Estimates, from a fitted model

For each compound: ML-estimated CTE [10⁻⁶/K]; ML-estimated atomic volume [Å³]
NbSi0.06B1.93, 7.5 9.09
CoEu2F6 [Fm-3m], 15 14.26
BaCa2PdS5, 15 23.3
Ge4Pd, 15 17.88
Cd2Sn, 22 25.5
Ta0.3Nb0.7N0.876, 5.9 10.93
TmAu2.1Co0.9, 13 17.63
LaNiTe3, 17 26.4
Ti3InCN, 9 12.95
Mg2CuInS4, 7.1 21.8
Sc5Sb3C [P63/mcm], 12 20.4
W0.85Pr0.15, 5.8 17.83
Ca0.88Mn1.12GeO4, 9 12.86
SrTi2Si2, 11 20.4
Ge2Ru, 10 15.29
Zr0.9Hf0.1C0.96, 7.0 13.21